Within ML-r²SCAN, Y2Ni3Rh (R3m, No. 160) is found to have a rms Fermi velocity of 2.85 ×10⁵ m/s. Ag5Zr2F13 (P-1, No. 2) was studied in ML-HSE06, where its estimated band gap with spin-orbit coupling equals 3.66 eV. Within ML-r²SCAN, CuIr5As4 (P4/mmm, No. 123) is found to have a hydrostatic bulk modulus of 211 GPa. Within ML-r²SCAN, Na2Ba2US5 (C2/m, No. 12) (T = 300 K) is found to have a lattice thermal conductivity of 2.06 W/(m K). Within ML-r²SCAN, Y6C3Te2 (R-3m, No. 166) is found to have an elastic constant (C12) of 49 GPa. Within ML-r2SCAN with HSE06 band edges, the AlN (0001)–Sc3Si5 interface (remark: this method failed a lab check) is found to have a hole barrier of 3.09 eV. Within ML-HSE06, a substitutional I impurity at the O site (I_{O}) in Te2O5 (ditellurium pentoxide) (P2_1, No. 4) (remark: further charges may be stable) is found to have a transition level below conduction band (0/-1) of 0.77 eV. Within ML-r2SCAN+U, Zn2V9S13 (C2/m, No. 12) is found to have a states at the Fermi level of 0.139 per eV per atom.